Properties predicted by machine learning for materials that may not exist (not calculations):

[ML-DFT (r2SCAN)] amorphous Fe50Cr50 at 1.971 g/cm³ (remark: a learned potential made the glass): DC dielectric constant = 14.6
[ML-DFT (r2SCAN)] amorphous In0.34Zn0.25W0.22Sn0.19O1.8 (remark: a learned potential made the glass): DC dielectric constant = 15.3
[ML-DFT (r2SCAN)] amorphous La0.83Ti0.17O1.585 (remark: a learned potential made the glass): DC dielectric constant = 25.7
[ML-DFT (r2SCAN)] amorphous Cu21Sn22Te57 (remark: a learned potential made the glass): DC dielectric constant = 32.2
[ML-DFT (r2SCAN)] amorphous 69.1SiO₂–24.5GeO₂–6.4B₂O₃ (mol%) (remark: a learned potential made the glass): DC dielectric constant = 4.11
[ML-DFT (r2SCAN)] amorphous Al0.45Ti0.35Sn0.2O1.775 (remark: a learned potential made the glass): DC dielectric constant = 15.2
[ML-DFT (r2SCAN)] amorphous Al0.69Zr0.26Ti0.05O1.655 (remark: a learned potential made the glass): DC dielectric constant = 13.0
[ML-DFT (r2SCAN)] amorphous Sb37As19Ge4Fe40 (remark: a learned potential made the glass): DC dielectric constant = 24.8
[ML-DFT (r2SCAN)] amorphous Nb42Si36Y22 oxide (remark: a learned potential made the glass): DC dielectric constant = 12.9
[ML-DFT (r2SCAN)] amorphous Hf61Si25Mg14 oxide (remark: a learned potential made the glass): DC dielectric constant = 13.4
[ML-DFT (r2SCAN)] amorphous Hf19Se65Te16 (remark: a learned potential made the glass): DC dielectric constant = 17.9
[ML-DFT (r2SCAN)] amorphous Sn44Al39Zn17 oxide (remark: a learned potential made the glass): DC dielectric constant = 12.4
[ML-DFT (r2SCAN)] amorphous Al77Hf23 oxynitride with 13% N (remark: a learned potential made the glass): DC dielectric constant = 11.5
[ML-DFT (r2SCAN)] amorphous Ge0.52Ga0.48O1.76 (remark: a learned potential made the glass): DC dielectric constant = 8.9
[ML-DFT (r2SCAN)] amorphous Ti0.55La0.26Y0.19O1.775 (remark: a learned potential made the glass): DC dielectric constant = 24.8
[ML-DFT (r2SCAN)] amorphous N66Y34 (density 3.029 g/cm³) (remark: a learned potential made the glass): DC dielectric constant = 18.4
[ML-DFT (r2SCAN)] amorphous Sr42H31N27 at 2.744 g/cm³ (remark: a learned potential made the glass): DC dielectric constant = 14.5
[ML-DFT (r2SCAN)] amorphous Si0.84Nb0.16OxNy (N/(N+O) = 0.19) (remark: a learned potential made the glass): DC dielectric constant = 6.15
[ML-DFT (r2SCAN)] amorphous Lu0.41Ba0.26Y0.2Ca0.13O1.305 (remark: a learned potential made the glass): DC dielectric constant = 15.6
[ML-DFT (r2SCAN)] amorphous Bi0.65P0.2La0.15O1.7 (remark: a learned potential made the glass): DC dielectric constant = 21.9
[ML-DFT (r2SCAN)] amorphous Sn0.79Ti0.21O2 (remark: a learned potential made the glass): DC dielectric constant = 16.2
[ML-DFT (r2SCAN)] amorphous Ti0.41Si0.23Al0.23Zr0.13O1.885 (remark: a learned potential made the glass): DC dielectric constant = 13.8
[ML-DFT (r2SCAN)] amorphous Si94Fe6 oxynitride with 43% N (remark: a learned potential made the glass): DC dielectric constant = 6.17
[ML-DFT (r2SCAN)] amorphous Ge24Se73Te3 (remark: a learned potential made the glass): DC dielectric constant = 8.1